These calculated values have been blurred a little, so none is exact

A complex of a Cd_Ga substitution and phosphorus replacing a nitrogen atom in wurtzite GaN was studied in approximate HSE06 (remark: Cd_Ga–P_N can rearrange into a lower defect), where its (0/-1) level measured from the valence band maximum equals 1.08 eV.
A complex of silicon on the lanthanum site and a vacancy on the lanthanum site in hexagonal La2O3 was studied in approximate HSE06 (remark: the host may rearrange around Si_La–v_La(0); Si_La–v_La can rearrange into a lower defect; the host may rearrange around v_La(0)), where its E_B (neutral) equals 4.5 eV.
Within approximate HSE06, the Ge_Si-Zn_Si pair in silicon is found to have a transition level above valence band (+1/0) of -0.33 eV.
Interstitial H atoms, q = -1 in HfSiO4 [I41/amd] (zircon-type) was studied in approximate HSE06, where its migration enthalpy (in all three dimensions) equals 0.64 eV.
Within approximate HSE06, a vacancy left by a missing Te atom and the V_Te defect on neighbouring sites in zinc-blende ZnTe (remark: v_Te–v_Te can rearrange into a lower defect; v_Te can rearrange into a lower defect) is found to have a charge-neutral pair binding energy of 0.42 eV.
Within approximate r2SCAN, Mg(B) diffusing via V(B), q = -4 in zinc-blende BAs (remark: The guest and the vacancy have formal charges of one sign, so they may repel, and be kept together only by the definition; The r2SCAN search in 216 sites also met a path whose top is at only about 3.3 eV; The program warned of excitonic_instability at the lowest form or on the highest hop, so an electronic state may not be the lowest; At the highest saddle the closed shell isn't the lowest electronic state; In r2SCAN a state with 2 unpaired electrons is lower at the lowest form or the saddle, and no path was calculated in it) is found to have a migration energy (in all three dimensions) of 3.86 eV.
A complex of substitutional F on the O sublattice and N in place of one O atom in HfZrO4 [Pc] (an ordered alloy) was studied in approximate HSE06, where its binding energy (attraction positive) for F_O(+1) + N_O(+3) → F_O–N_O(+4) equals -0.51 eV.
Within approximate HSE06, mobile interstitial Ru carrying total charge +2 in GaP (zinc-blende) (remark: At the highest saddle the closed shell isn't the lowest electronic state; If the spin changes on the way, to 2 unpaired electrons, the barrier in r2SCAN in the smaller cell could be as low as 1.57 eV) is found to have a hopping barrier for long-range diffusion (in all three dimensions) of 1.95 eV.
Within approximate HSE06, a C atom occupying an As site next to a Si atom occupying a Ga site in CuAu-type InGaAs2 (an ordered alloy) (remark: C_As–Si_Ga(0) can rearrange into a lower defect) is found to have a binding energy with the Fermi level at mid-gap of 0.93 eV.
C on N's site next to a vacancy of Al in 2H-AlN was studied in approximate HSE06 (remark: C_N–v_Al(0) can rearrange into a lower defect; C_N–v_Al can rearrange into a lower defect; v_Al can rearrange into a lower defect), where its binding energy for all-neutral constituents equals 1.82 eV.
The P_In substitutional defect next to one C atom in place of a host P atom in zinc-blende InP was studied in approximate HSE06, where its +1/0 thermodynamic level (from VBM) equals 0.98 eV.
Within approximate HSE06, N on O's site next to Na on Sn's site in tetragonal SnO is found to have a E_B (neutral) of -0.62 eV.
A complex of nitrogen on the oxygen site and yttrium on the hafnium site in monoclinic HfO2 [P21/c] was studied in approximate HSE06 (remark: the host may rearrange around N_O–Y_Hf(+5); N_O–Y_Hf(+5) may not be converged; N_O(+5) may not be converged), where its charge-conserving binding energy for N_O(+5) + Y_Hf(0) → N_O–Y_Hf(+5) equals 1.09 eV.
The Ga_Al-La_Al pair in alpha-Al2O3 [R-3c] was studied in approximate HSE06, where its pair binding energy (Ga_Al(0) + La_Al(+1) → Ga_Al–La_Al(+1)) equals 0.01 eV.
Within approximate r2SCAN, the N_As–V_As complex in charge state +1 in AlAs [F-43m] (zinc-blende) is found to have a migration barrier (in all three dimensions) of 2.61 eV.
Within approximate HSE06, a complex of the Si vacancy and substitutional S on the O site at nearest-neighbour separation in alpha-quartz SiO2 is found to have a E(+2/0) − E_VBM of 4.1 eV.
The Mo interstitial carrying total charge +1 in Ge (diamond-cubic, unpaired electrons: 1) was studied in approximate r2SCAN (remark: The search reached its limit of time before it had tried every likely hop, so a lower path is likelier than usual; The program warned of excitonic_instability at the lowest form or on the highest hop, so an electronic state may not be the lowest; If the spin changes on the way, to 3 unpaired electrons, the barrier in r2SCAN could be as low as 0.68 eV; If the spin changes on the way, to 5 unpaired electrons, the barrier in r2SCAN in the smaller cell could be as low as 0.83 eV), where its hopping barrier for long-range diffusion (in all three dimensions) equals 1.4 eV.
Mg on B's site next to N on B's site in h-BN was studied in approximate HSE06, where its +2/+1 transition level relative to the CBM (downward) equals 5.05 eV.
Within approximate HSE06, the nearest-neighbour pair of a single H interstitial and N on the O sublattice in monoclinic ZrO2 [P21/c] (remark: N_O–H_i(+5) may not be converged) is found to have an energy released by the reaction N_O(+4) + H_i(+1) → N_O–H_i(+5) of -0.47 eV.
Within approximate r2SCAN, the interstitial Ga atom carrying total charge +3 in bixbyite Y2O3 is found to have a hopping barrier for long-range diffusion (in all three dimensions) of 1.71 eV.
Within approximate r2SCAN, Ar_i [0] in rutile SnO2 is found to have a migration barrier (along [0 0 1]) of 0.09 eV.
The V_O defect next to a vacant Ge site in rutile GeO2 was studied in approximate HSE06 (remark: v_Ge–v_O can rearrange into a lower defect; v_Ge can rearrange into a lower defect), where its charge-conserving binding energy for v_Ge(-3) + v_O(+2) → v_Ge–v_O(-1) equals 4.19 eV.
Within approximate HSE06, the C_Si-V_Ge complex in zinc-blende SiGe [F-43m] (an ordered alloy) (remark: C_Si–v_Ge(-2) can rearrange into a lower defect; C_Si(0) can rearrange into a lower defect; v_Ge(-3) can rearrange into a lower defect) is found to have a binding energy (positive if they attract) (Fermi level at the conduction band's bottom) of 0.32 eV.
Within approximate HSE06, a complex of gallium replacing a silicon atom and a carbon vacancy in 4H-SiC is found to have a defect-pair binding energy for Ga_Si(-1) + v_C(+2) → Ga_Si–v_C(+1) of 2.19 eV.